ML-r2SCAN gives the (010) surface of MgBiGaGeN4 in Pc an E_vac − E_VBM of 4.80 eV.
ML-r2SCAN gives the (210) surface of Zn4BeS5 in I-4 an E_vac − E_VBM of 6.44 eV.
ML-r2SCAN gives a (113) slab of MgB2O4 in #43 an E_vac − E_VBM of 6.93 eV.
ML-r2SCAN+rVV10 predicts that the (011) surface of Mg2PtO4 in Imma has an E_vac − E_VBM of 4.08 eV.
ML-r2SCAN+rVV10 gives a (100) slab of Rb2HfSeS2 in #11 an E_vac − E_VBM of 3.48 eV.
ML-r2SCAN gives a (001) slab of Ca4Ni3Sc(P2O7)4 in #1 an E_vac − E_VBM of 6.11 eV.
ML-r2SCAN gives a (100) slab of SnTiO4 in #109 an E_vac − E_VBM of 7.85 eV.
ML-r2SCAN predicts that the (100) surface of K2MgSnTe4 in I-42m has an E_vac − E_VBM of 5.75 eV.
ML-r2SCAN gives a (110) slab of Ba2RuO5 in #107 an E_vac − E_VBM of 3.81 eV.
ML-r2SCAN gives the (010) surface of Li4BaO3 in Imm2 an E_vac − E_VBM of 3.74 eV.
ML-r2SCAN predicts that a (110) slab of NdYSc2O6 in #73 (remark: 4f levels left out) has an E_vac − E_VBM of 5.35 eV.
ML-r2SCAN+U gives a (110) slab of Ba2MnWO6 in #225 an E_vac − E_VBM of 4.80 eV.